Rough figures, taken from calculations and perturbed at random

formula, space group, case, functional, remark, result
monoclinic ZrO2, P21/c, Cl on O's site next to Y on Zr's site, approximate HSE06, -, (0/-1) defect level above the top of the valence band 5.2 eV
wurtzite AlN, -, Hf-for-Al substitution, approximate HSE06, -, (+1/0) defect level above the top of the valence band 4.84 eV
α-Al2O3, R-3c, Cl on O's site next to a vacancy of O, approximate HSE06, -, (+3/+2) defect level above the top of the valence band 3.02 eV
cuprite Cu2O, -, Cl-for-O substitution complexed with a Mg-for-Cu substitution, approximate HSE06, Cl_O–Mg_Cu(0) can rearrange into a lower defect; Cl_O–Mg_Cu can rearrange into a lower defect, (+1/0) defect level above the top of the valence band 0.97 eV
zincblende AlAs, "F-43m, #216", aluminum–arsenic divacancy, approximate HSE06, -, (0/-2) defect level above the top of the valence band 1.38 eV
zincblende SiC, -, Al-for-Si substitution complexed with a C antisite on the Si site, approximate HSE06, -, (+1/0) defect level above the top of the valence band -0.5 eV
2H-MoS2, "P63/mmc, #194", S vacancy defect, approximate HSE06, -, (-1/-2) defect level above the top of the valence band 1.48 eV
β-Si3N4, "P63/m, #176", B-for-Si substitution complexed with a Hf-for-Si substitution, approximate HSE06, -, (0/-1) defect level above the top of the valence band 0.64 eV
C, "Fd-3m, #227", substitutional P impurity complexed with a substitutional Si impurity, approximate HSE06, the host may rearrange around P_C–Si_C(-3), (-1/-3) defect level above the top of the valence band 4.95 eV
β-Ga2O3, -, Ca-for-Ga substitution, approximate HSE06, -, (+1/0) defect level above the top of the valence band 0.62 eV
wurtzite GaN, P63mc, Fe on Ga's site next to interstitial Be, approximate HSE06, -, (+1/0) defect level above the top of the valence band 2.57 eV
m-HfO2, -, Ba-for-Hf substitution complexed with Li at an interstitial site, approximate HSE06, at or just beyond a band edge in HSE06, (-1/-3) defect level above the top of the valence band 5.36 eV
InGaZnO4, "P2/m, #10", "Mg-for-Zn substitution complexed with a W-for-In substitution, ordered alloy", approximate HSE06, Mg_Zn–W_In(+3) may not be converged, (+3/+2) defect level above the top of the valence band 2.09 eV
BN, F-43m, Be on B's site next to a vacancy of B, approximate HSE06, Be_B–v_B(-3) may not be converged; Be_B–v_B can rearrange into a lower defect, (-2/-3) defect level above the top of the valence band 3.5 eV
ordered Hf0.5Zr0.5O2, "Pc, #7", "La-for-Hf substitution complexed with a Mg-for-Hf substitution, ordered alloy", approximate HSE06, -, (-1/-3) defect level above the top of the valence band 1.6 eV
α-quartz SiO2, P3221, S on O's site next to interstitial O, approximate HSE06, -, (+1/0) defect level above the top of the valence band 2.21 eV